Rough figures, taken from calculations and perturbed at random

m-zirconium(IV) oxide, strontium substituting for zirconium neighboring titanium substituting for zirconium (Sr_Zr–Ti_Zr) by approximate HSE06 (remark: the host may rearrange around Sr_Zr–Ti_Zr(0); the host may rearrange around Sr_Zr(0)) => binding energy (Sr_Zr⁰ + Ti_Zr⁰ → (Sr_Zr–Ti_Zr)⁰, positive means attraction) 1.1 eV
alpha-gallium mononitride, lithium substituting for gallium neighboring magnesium substituting for gallium (Li_Ga–Mg_Ga) by approximate HSE06 (remark: the host may rearrange around Li_Ga–Mg_Ga(0)) => binding energy (neutral defects, positive means attraction) 0.44 eV